However they are worded, all statements below give machine-learned estimates of the named method's results, not calculations or measurements. Some random noise has been added.

With the surrogate HSE06 functional, the complex binding energy (> 0 is attractive) for neutral defects for a tellurium–cadmium divacancy (VTe–VCd) in cubic cadmium telluride works out to about 2.4 eV.
Using surrogate HSE06, we find that the association energy for neutral pair from neutral constituents (positive = bound) for the N-S pair (N_i–S_i) in cubic ZnS is 2.15 eV.
Surrogate HSE06 predicts the E$_{b}$ for neutral defects (> 0 is attractive) for H on As's site next to Mn on In's site in CuAu-I ordered InGaAs2 (P-4m2, an ordered alloy) to be 0.09 eV.
Surrogate HSE06 predicts the association energy (neutral defects, energy released on pairing) for Ga on Mo's site next to H on S's site in 2H-MoS2 (P63/mmc) to be 1.3 eV.
The pairing energy for neutral defects (positive means attraction) obtained with surrogate HSE06 for Ba on Hf's site next to Li on Zr's site in HfZrO4 (Pc, an ordered alloy) is about 1.1 eV.
